ML-r²SCAN with HSE06 band edges gives Zr_Lu in monoclinic lutetium niobate (C2/c) (defect formation energy minimized over growth conditions) (remark: further charges may be stable) a formation energy for E_F in the middle of the band gap of -1.21 eV.

an ML model of the study of a defect (r²SCAN, against HSE06's band edges) gives Sb_P in tetragonal zinc germanium phosphide (I-42d) (remark: further charges may be stable) a defect formation energy at mid-gap under the most favorable growth conditions of 0.62 eV.